Estimates, from a fitted model

Columns: ML-estimated bulk modulus [gigapascals]; ML-estimated isotropic shear modulus [GPa]; ML-estimated Debye temperature Θ_D [K]
Pd7Y2 | 149 62 309
B₃N₈ | 25.4 18.9 441
Hf₀.₉₉Fe₀.₀₁C₀.₉₇ | 245 192 560
Ba₆O₈S | 65 27.5 264
gadolinium disulfide | 86 43.7 306
Ce₀.₃Er₁.₇Rh₃Si | 154 60 297
calcium peroxide | 109 56 556
Mn₅Sr₃ | 33.9 18.8 222